Task: estimate the ML-r2SCAN+rVV10 with HSE06 band edges result for P42/ncm AuBr(001) on P63/mmc CuAlO2(10-10).
Answer: valence offset (film less substrate) 0.34 eV

Task: estimate the ML-r2SCAN+rVV10 with HSE06 band edges result for P3̄m1 Ba₅Ta₄O₁₅(0001) on P1̄ CaGe₂O₅(101̄).
Answer: valence offset (film less substrate) -0.07 eV